# Machine-learning estimates for real and hypothetical materials

Q: What does ML-r2SCAN+rVV10 give for trigonal Ga3Nb6N2 (No. 162)?
A: The bulk modulus B is 196 GPa.

Q: What does ML-HSEsol give for LiSr4Al3N6 (Im-3m)?
A: The ε_inf is 4.8.

Q: What does ML-hybrid DFT (HSE06) give for amorphous Ge32Si8Te27S33 (remark: a learned potential made the glass)?
A: The estimated band gap excluding tail states is 1.8 eV.

Task: estimate the ML-DFT (r2SCAN) result for Ta6CeO12 (R-3).
Answer: Drude plasma frequency 0.8 eV

Task: estimate the ML-r2SCAN+rVV10 result for cubic BP (110)/rhombohedral NdAlO3 (10-14) (remark: this method failed a lab check).
Answer: work of separation 1.9 J m⁻²

Task: estimate the ML-DFT (r2SCAN) result for orthorhombic Zn6IrGa5 (No. 65).
Answer: estimated band gap 0.0 eV

Task: estimate the ML-r2SCAN+rVV10 result for the (0 0 1) face of tetragonal SnNi2Se3 (No. 123).
Answer: surface energy σ 0.3 J m⁻²

Task: estimate the ML-DFT (r2SCAN) result for La5Ag4Zn (P4/mmm).
Answer: bulk modulus B 53 GPa

Task: estimate the ML-DFT (r2SCAN) result for monoclinic SnNb5 (No. 12).
Answer: elastic shear modulus 57 GPa

Task: estimate the ML model of a dielectric-dependent hybrid with spin–orbit coupling result for β-Al1.25In0.5Ga0.25O3/β-Al0.5Ga1.5O3 on β-Al0.25In0.25Ga1.5O3(010) (remark: this method failed a lab check).
Answer: valence-band offset (β-Al1.25In0.5Ga0.25O3 minus β-Al0.5Ga1.5O3) -0.2 eV

Q: What does ML-r2SCAN with hybrid band edges give for the 4H-SiC–Al0.9Ge0.1O1.55 interface (remark: a learned potential made the glass; this method failed a lab check)?
A: The electron barrier height is 0.8 eV.

Q: What does ML-r2SCAN+rVV10 give for monoclinic H23C21N9O14 (No. 4)?
A: The E_form is -0.3 eV/atom.

Q: What does ML-r2SCAN+rVV10 with HSE06 band edges give for Rh(111) on MgF2(100) (rutile structure)?
A: The n-type Schottky barrier is 3.1 eV.

Q: What does ML-DFT (r2SCAN) give for triclinic Ga2Sr10Sb4O23 (No. 2)?
A: The ε_inf is 3.7.

Task: estimate the ML-r2SCAN with HSE06 band edges result for Mn on Cu's site in Cu2O (Pn-3m) (in the growth that favours it most) (remark: further charges may be stable).
Answer: defect formation energy at mid-gap 2.1 eV

Q: What does ML-r2SCAN+rVV10 with HSE06 band edges give for orthorhombic Sr2Ta2O7 (010) with an AlB2-type ThNi2 (10-11) overlayer (remark: this method failed a lab check)?
A: The n-type Schottky barrier is -0.1 eV.

Q: What does ML-r2SCAN+rVV10 give for Tl2PPuS4 (P2/m)?
A: The average electron effective mass is 2.3 m₀.

Q: What does ML-r2SCAN, quasi-harmonic to first order give for tetragonal Cr4TiSc (No. 119)?
A: The direction-averaged linear expansion coefficient α_L(300 K) computed with the r2SCAN functional is 11 10⁻⁶/K.

Q: What does ML-DFT (r2SCAN) give for the Be5Au–Ge (001) interface?
A: The γ_int is 1.0 J m⁻².

Q: What does ML-r2SCAN+rVV10 give for amorphous Ta–Te (42 at.% Ta and 58 at.% Te) (remark: a learned potential made the glass)?
A: The Young's modulus is 43 GPa.

Q: What does ML-HSE06 with spin–orbit coupling give for the InxGa1−xAs (x = 0.375)–Hg0.0625Zn0.9375S0.6875Te0.3125 heterointerface grown on GaAs(001) (remark: this method failed a lab check)?
A: The conduction-band offset (Hg0.0625Zn0.9375S0.6875Te0.3125 minus In0.375Ga0.625As) is 0.5 eV.

Task: estimate the ML-r2SCAN+rVV10 result for amorphous Ta0.62Ti0.22Hf0.09Al0.07Ox (remark: a learned potential made the glass).
Answer: formation energy per atom (E_form) -3.1 eV/atom

Q: What does ML-r2SCAN+rVV10 give for orthorhombic Ga2H14C3Se9O6 (No. 58)?
A: The average electron effective mass is 1.4 m₀.

Q: What does ML-DFT (r2SCAN) give for X2-type Dy2SiO5 (remark: 4f levels left out)?
A: The estimated band gap is 5.4 eV.

Q: What does ML-r2SCAN+rVV10 give for CaMgIn2Cl6 (R-3)?
A: The m_h is 2.3 m₀.

Q: What does ML-DFT (r2SCAN) give for CoGa3 on diamond(111)?
A: The γ_int is 3.3 J m⁻².

Q: What does ML-PBE0 give for monoclinic Hf3Cd2O8 (No. 4)?
A: The total (electronic + ionic) dielectric constant is 18.

Task: estimate the ML-r2SCAN+rVV10 result for rhombohedral ordered Hg0.5Mg0.5Te (No. 160).
Answer: average linear thermal expansivity at room temperature 4 10⁻⁶/K

Task: estimate the ML-r2SCAN+U result for triclinic FeMn3Sn2Ta6O24 (No. 1).
Answer: average electron effective mass 6 m₀

Q: What does ML-HSE06 with spin–orbit coupling give for the Al0.5Ga0.5As0.75P0.25–AlxGa1−xAs (x = 0.75) heterointerface grown on Si0.75Ge0.25(001) (remark: this method failed a lab check)?
A: The conduction-band offset (Al0.75Ga0.25As minus Al0.5Ga0.5As0.75P0.25) is 0.0 eV.

Q: What does ML-DFT (r2SCAN) give for orthorhombic Al2InRh (No. 63)?
A: The estimated band gap is 0.0 eV.

Q: What does ML-DFT (r2SCAN) give for triclinic AuCaF5 (No. 2) (calculated at 300 K)?
A: The isotope-pure lattice thermal conductivity (LTC) is 1.7 W/(m K).